{"compound": "InₓGa₁₋ₓAs (x = 0.9375)/In₀.₂₅Al₀.₂₅Ga₀.₅As₀.₂₅Sb₀.₇₅ heterojunction, strained to AlP₀.₁₈₇₅Sb₀.₈₁₂₅ (001)", "method": "ML-HSE06 + SOC", "remark": "this method failed a lab check", "hole barrier from the first layer into the second [eV]": -0.45}
{"compound": "Ge₁₋ₓSnₓ (x = 0.09375)/AlₓGa₁₋ₓSb (x = 0.125) heterojunction, strained to InP (001)", "method": "ML-HSE06 + SOC", "remark": "this method failed a lab check", "hole barrier from the first layer into the second [eV]": -0.08}
{"compound": "Al0.5Ga0.5As/ZnS0.375Se0.625 on GaAs(001)", "method": "ML-HSE06 + SOC", "remark": "this method failed a lab check", "hole barrier from the first layer into the second [eV]": 0.83}
{"compound": "GaAs/In0.75Al0.25P on GaAs(110)", "method": "ML-HSE06 + SOC", "remark": "this method failed a lab check", "hole barrier from the first layer into the second [eV]": 0.45}
{"compound": "Si₁₋ₓGeₓ (x = 0.78125)/InP heterojunction, strained to Ge (001)", "method": "ML-HSE06 + SOC", "remark": "this method failed a lab check", "hole barrier from the first layer into the second [eV]": 0.66}
{"compound": "InₓGa₁₋ₓAs (x = 0.625)/ZnₓMg₁₋ₓSe (x = 0.0625) heterojunction, strained to InP (110)", "method": "ML-HSE06 + SOC", "remark": "this method failed a lab check", "hole barrier from the first layer into the second [eV]": 1.84}
{"compound": "Ge/ZnₓMg₁₋ₓS (x = 0.375) heterojunction, strained to InP (001)", "method": "ML-HSE06 + SOC", "remark": "this method failed a lab check", "hole barrier from the first layer into the second [eV]": 2.31}
{"compound": "Hg₀.₅₆₂₅Zn₀.₄₃₇₅S₀.₅Se₀.₅/InAs₁₋ₓPₓ (x = 0.3125) heterojunction, strained to InP (110)", "method": "ML-HSE06 + SOC", "remark": "this method failed a lab check", "hole barrier from the first layer into the second [eV]": -0.63}